amorphous Si24Sb9S23Se44; ML-r²SCAN+D3 (remark: a learned potential made the glass); form. energy: -0.40 eV/atom
La8IrOsS4O2 (I23); ML-r²SCAN; ω_p: 1.74 eV
Ba3Fe2Ag2Ru (Pm); ML-r²SCAN; ω_p: 1.78 eV
Zr3InTe2Ir2 (Cmmm); ML-r²SCAN; bulk modulus B_0: 91 GPa